Estimated by a model fitted to DFT

When the Hf_Sn-F_i complex in rutile SnO2 is calculated with ML-HSE06, the pair binding energy at total charge 0 is 0.54 eV.

We ran ML-estimated HSE06 on the Ca_Si substitutional defect and O substituting for N side by side in β-Si3N4 (P63/m) and found that its binding energy of the neutral pair is 5.15 eV.